Estimated by a model fitted to DFT

According to ML-predicted HSE06, a single Sn atom replacing Al with the Re_Al substitutional defect as its nearest neighbour in α-Al2O3 has a stabilization energy of the pair in Re_Al(0) + Sn_Al(0) → Re_Al–Sn_Al(0) of 0.72 eV.

At the ML-predicted HSE06 level, C replacing an O atom next to a P_Hf substitution in monoclinic HfO2 shows a binding energy (positive if they attract) (C_O(+6) + P_Hf(+1) → C_O–P_Hf(+7)) of 0.36 eV.

At the ML-estimated HSE06 level, an O atom occupying a N site beside a Hf_Si substitution in orthorhombic Si2N2O shows a binding energy (positive if they attract) (between neutral defects) of 0.99 eV.

According to surrogate HSE06, the first-neighbour pair formed by the Ca-on-Al substitution and a single La atom replacing Al in wurtzite AlN has a binding energy (Fermi level at the conduction band's bottom) of -0.03 eV.

According to surrogate HSE06, a nearest-neighbor pair of a Li_i interstitial and a Cd_Zn substitution in zincite (ZnO) has a pair binding energy at total charge +1 of 0.11 eV.

At the estimated HSE06 level, a nearest-neighbor pair of the Zr vacancy and substitutional S on the O sublattice in monoclinic ZrO2 shows a pair binding energy for a Fermi level at the conduction band's bottom of 1.62 eV.

According to ML-predicted HSE06, Ti at a site normally held by Si in the first coordination shell of the Be interstitial in 4H-SiC has a binding energy, neutral complex from neutral partners of 0.79 eV.

At the surrogate HSE06 level, Be on Si's site next to Sc on Si's site in alpha-quartz SiO2 [P3221] shows a binding energy (positive if they attract) (Fermi level at mid-gap) of -0.89 eV.

According to estimated HSE06, the Hf_Ga-Mn_Ga pair in wurtzite GaN [P63mc] has a pair binding energy at total charge 0 of 0.62 eV.

At the ML-predicted HSE06 level, a nearest-neighbor pair of a vacant In site and Zn at an In site in bixbyite In2O3 shows a binding energy (Fermi level at the host's own trapped hole's level) of 0.91 eV.

According to ML-predicted HSE06, the O vacancy directly beside a single S atom replacing O in HfZrO4 [Pc] (an ordered alloy) has an association energy for S_O(0) + v_O(-2) → S_O–v_O(-2) of 0.49 eV.

According to ML-HSE06, a vacancy of B next to interstitial Na in cubic BN has a fixed-charge binding energy (q = -2) of 5.1 eV.

At the surrogate HSE06 level, the F_i defect in the first coordination shell of As substituting for Ga in zinc-blende GaAs shows a binding energy in the neutral charge state of 1.23 eV.

According to ML-predicted HSE06, In on Si's site next to Y on Ge's site in SiGe, ordered as zinc blende (the real alloy is random) has a pair binding energy for a Fermi level at the conduction band's bottom of -0.38 eV.

According to surrogate HSE06, tin at a germanium site paired with a hydrogen atom at an interstitial site in alpha-quartz GeO2 [P3121] has a binding energy in the neutral charge state of 0.33 eV.

At the ML-estimated HSE06 level, one B atom in place of a host In atom in the first coordination shell of a single Al atom replacing Ga in InGaZnO4 [P2/m] (an ordered alloy) shows a binding energy (positive if they attract) (Al_Ga(0) + B_In(+1) → Al_Ga–B_In(+1)) of 0.04 eV.